Surrogate-model predictions for possibly hypothetical materials

SrMo₂Ni₉ [R3̄m, no. 166] / ML-r²SCAN / formation energy from the elements: 0.04 eV per atom
B₄PF₉ [Pnma, no. 62] / ML-r²SCAN / formation energy from the elements: -2.52 eV per atom